(010) BaLaScZrO<sub>6</sub> surface (space group Pc), from the bulk band edges by ML-r2SCAN meta-GGA => VBM depth below vacuum 5.95 eV
(01-15) CaNa<sub>2</sub>(CO<sub>3</sub>)<sub>2</sub> surface (space group R-3), from the bulk band edges by ML-r2SCAN meta-GGA => VBM depth below vacuum 5.90 eV
WS2 (space group P-6m2), (0001) surface, from the bulk band edges by ML-r2SCAN+rVV10 => VBM depth below vacuum 5.35 eV
(110) LaAl<sub>3</sub>O<sub>6</sub> surface (space group C2/c), from the bulk band edges by ML-r2SCAN meta-GGA => VBM depth below vacuum 7.65 eV
(100) NiHfSi<sub>2</sub>O<sub>7</sub> surface (space group P2<sub>1</sub>), from the bulk band edges by ML-r2SCAN+U => VBM depth below vacuum 8.10 eV
(010) MgHg<sub>2</sub>S<sub>3</sub> surface (space group Imm2), from the bulk band edges by ML-HSE06 hybrid DFT => VBM depth below vacuum 6.72 eV
(11-20) Mn<sub>4</sub>SeS<sub>3</sub> surface (space group R3m), from the bulk band edges by ML-r2SCAN+rVV10 => VBM depth below vacuum 5.80 eV
(20-3) YScSe<sub>3</sub> surface (space group C2/m), from the bulk band edges by ML-r2SCAN+rVV10 => VBM depth below vacuum 5.61 eV
LuSe2F11 (space group Ibam), (112) surface, from the bulk band edges by ML-r2SCAN meta-GGA => VBM depth below vacuum 9.04 eV
TiMoF8 (space group P-3), (10-12) surface, from the bulk band edges by ML-r2SCAN+U => VBM depth below vacuum 8.30 eV
(110) CaPbO<sub>2</sub>S surface (space group P4mm), from the bulk band edges by ML-HSE06 hybrid DFT => VBM depth below vacuum 6.65 eV
Sr<sub>2</sub>NiWO<sub>6</sub> (strontium nickel tungstate) (space group P2<sub>1</sub>/c), (010) slab, from the bulk band edges by ML-HSE06 hybrid DFT => VBM depth below vacuum 7.24 eV
(001) Sr<sub>21</sub>Mg<sub>3</sub>Rh<sub>8</sub>C<sub>24</sub>N<sub>24</sub> surface (space group P2<sub>1</sub>), from the bulk band edges by ML-r2SCAN meta-GGA => VBM depth below vacuum 2.83 eV
(011) In<sub>3</sub>TaO<sub>7</sub> surface (space group C222<sub>1</sub>), from the bulk band edges by ML-r2SCAN meta-GGA => VBM depth below vacuum 7.14 eV
Ni3MnCr2(PO4)6 (space group R3), (10-17) surface, from the bulk band edges by ML-r2SCAN meta-GGA => VBM depth below vacuum 7.44 eV
(001) Mg<sub>2</sub>InCuBi<sub>4</sub>Te<sub>10</sub> surface (space group Pm), from the bulk band edges by ML-HSE06 hybrid DFT => VBM depth below vacuum 5.37 eV
(010) SrCaS<sub>2</sub> surface (space group Pmmn), from the bulk band edges by ML-r2SCAN meta-GGA => VBM depth below vacuum 4.81 eV
Rb3Y2Cl9 (space group R-3c), (01-12) surface, from the bulk band edges by ML-r2SCAN+rVV10 => VBM depth below vacuum 7.60 eV
(101) Ba<sub>3</sub>Sc<sub>2</sub>P<sub>4</sub> surface (space group Pnma), from the bulk band edges by ML-r2SCAN+rVV10 => VBM depth below vacuum 3.13 eV
(11-1) Ca<sub>2</sub>MoTc<sub>2</sub>O<sub>12</sub> surface (space group C2/c), from the bulk band edges by ML-HSE06 hybrid DFT => VBM depth below vacuum 8.82 eV
(010) double perovskite LiSm<sub>2</sub>OsO<sub>6</sub> surface, from the bulk band edges by ML-r2SCAN meta-GGA (remark: 4f levels left out) => VBM depth below vacuum 5.32 eV
Ca2LaO2(AsO4) (space group Cmc21), (110) surface, from the bulk band edges by ML-HSE06 hybrid DFT => VBM depth below vacuum 6.17 eV
(221) CaMn<sub>4</sub>O<sub>5</sub> surface (space group P-1), from the bulk band edges by ML-r2SCAN+U => VBM depth below vacuum 3.87 eV
(100) C<sub>6</sub>H<sub>16</sub>Cl<sub>2</sub>N<sub>12</sub>O surface (space group Cmc2<sub>1</sub>), from the bulk band edges by ML-HSE06 hybrid DFT => VBM depth below vacuum 6.98 eV
BaB<sub>4</sub>O<sub>7</sub> (barium tetraborate) (space group Pmn2<sub>1</sub>), (010) slab, from the bulk band edges by ML-r2SCAN meta-GGA => VBM depth below vacuum 6.63 eV
(20-1) monoclinic double perovskite strontium gadolinium tantalate surface, from the bulk band edges by ML-r2SCAN meta-GGA => VBM depth below vacuum 5.39 eV
(001) NaCa<sub>3</sub>VN<sub>4</sub> surface (space group P-1), from the bulk band edges by ML-HSE06 hybrid DFT => VBM depth below vacuum 3.01 eV
BaZnF<sub>4</sub> (barium zinc fluoride) (space group Cmc2<sub>1</sub>), (100) slab, from the bulk band edges by ML-r2SCAN meta-GGA => VBM depth below vacuum 6.48 eV
(102) Li<sub>2</sub>HgSiSe<sub>4</sub> surface (space group I-42m), from the bulk band edges by ML-HSE06 hybrid DFT => VBM depth below vacuum 6.45 eV
AlVO<sub>4</sub> (aluminum vanadate) (space group C2/m), (100) slab, from the bulk band edges by ML-r2SCAN meta-GGA => VBM depth below vacuum 9.85 eV
(31-1) Bi<sub>3</sub>CuS<sub>5</sub> surface (space group C2/m), from the bulk band edges by ML-r2SCAN+rVV10 => VBM depth below vacuum 4.58 eV
Cs8ZrMo6O24 (space group P-1), (010) surface, from the bulk band edges by ML-r2SCAN meta-GGA => VBM depth below vacuum 6.26 eV